Surrogate-model predictions

| Formula | Functional | Remark | Result |
|---|---|---|---|
| cubic iron (111)/hexagonal Zr2N2S (0001) junction | ML-predicted r2SCAN+rVV10 | this method failed a lab check: work of separation | work per unit area to separate the interface into two free surfaces 2.4 J/m^2 |
| Pmn21 TaIrTe4(001) on P21/m ZrTe3(10-1) | ML-predicted r2SCAN+rVV10 | - | work per unit area to separate the interface into two free surfaces 0.3 J/m^2 |
| rhodium (001) coating on tungsten dioxide (100) | ML-predicted r2SCAN+rVV10 | this method has passed no lab check, and failed one on pairs that react | reversible work per unit area to separate the interface into two free surfaces 2.4 J/m^2 |
| hexagonal Ti2AlN (0001)/cubic LuMg (100) junction | ML-predicted r2SCAN+rVV10 | - | work per unit area to separate the interface into two free surfaces 3.1 J/m^2 |
| P63/mmc V2GaC(0001) on Pnma PtSi(011) | ML-predicted r2SCAN+rVV10 | - | work per unit area to separate the interface into two free surfaces 3.9 J/m^2 |
| Fd-3m ZrMo2(111) on I4/mmm TiH2(101) | ML-predicted r2SCAN+rVV10 | - | work per unit area to separate the interface into two free surfaces 4.1 J/m^2 |
| P63/mmc Tc(10-10) on P63/mmc Re(0001) | ML-predicted r2SCAN+rVV10 | - | work per unit area to separate the interface into two free surfaces 5.5 J/m^2 |
| cubic iron monosilicide (100)/orthorhombic Sr3As4 (010) junction | ML-predicted r2SCAN+rVV10 | - | work per unit area to separate the interface into two free surfaces 1.5 J/m^2 |
| hexagonal nickel antimonide (10-10)/cubic cesium (110) junction | ML-predicted r2SCAN+rVV10 | - | work per unit area to separate the interface into two free surfaces 1 J/m^2 |
| cubic Ti3AlN (110)/cubic cesium hexachlorostannate (110) junction | ML-predicted r2SCAN+rVV10 | this method failed a lab check: work of separation | work per unit area to separate the interface into two free surfaces 1.8 J/m^2 |
| monoclinic Ni3Sn4 (100)/tetragonal Hf3Ge2 (111) junction | ML-predicted r2SCAN+rVV10 | - | work per unit area to separate the interface into two free surfaces 3.3 J/m^2 |
| hexagonal Ti2GaN (0001)/orthorhombic lead chloride (001) junction | ML-predicted r2SCAN+rVV10 | this method failed a lab check: work of separation | work per unit area to separate the interface into two free surfaces 2 J/m^2 |
| monoclinic Pt5Se4 (001)/cubic magnesium selenide (100) junction | ML-predicted r2SCAN+rVV10 | this method failed a lab check: work of separation | work per unit area to separate the interface into two free surfaces 0.7 J/m^2 |
| cubic aluminum (110)/cubic palladium (110) junction | ML-predicted r2SCAN+rVV10 | - | work per unit area to separate the interface into two free surfaces 5.9 J/m^2 |
| P6/mmm TaB2(10-11) on I4/mmm Gd2BiO2(101) | ML-predicted r2SCAN+rVV10 | - | work per unit area to separate the interface into two free surfaces 1.6 J/m^2 |
| P213 PtAl(111) on P3121 IrGe4(0001) | ML-predicted r2SCAN+rVV10 | - | work per unit area to separate the interface into two free surfaces 2.9 J/m^2 |